Approximate values from a learned model for possibly hypothetical materials (not calculations)

| crystal | symmetry | system | functional | remark | formation energy with Fermi level in mid gap [eV] |
|---|---|---|---|---|---|
| Cs4Co3F10 | P-1 | Y substitutional on Co, in the growth that favours it most | ML-r2SCAN with HSE06 band edges | further charges may be stable | 1.74 |